Au(001) coating on fluorite-type SrF$_{2}$(111)
functional: ML-r2SCAN+rVV10 with HSE06 band edges
Φ$_{Bn}$: 4.38 eV

In(101) coating on spinel-type ZnAl$_{2}$O$_{4}$(001)
functional: ML-r2SCAN+rVV10 with HSE06 band edges
Φ$_{Bn}$: 2.18 eV

W(110) coating on berlinite-type GaPO$_{4}$(01$\bar{1}$2)
functional: ML-r2SCAN+rVV10 with HSE06 band edges
Φ$_{Bn}$: 2.50 eV

Re(0001) coating on orthorhombic perovskite-type SrSnO$_{3}$(001)
functional: ML-r2SCAN+rVV10 with HSE06 band edges
Φ$_{Bn}$: 0.13 eV